Estimated by a model fitted to DFT

[estimated HSE06] SiC (P63mc), Y on Si moving with a neighbouring V_Si in the -2 charge state, 4H: kinetic barrier to long-range diffusion = 3.75 eV
[ML-estimated r2SCAN] InP (F-43m), interstitial Y diffusion, zinc-blende, charge +3: diffusion barrier = 1.62 eV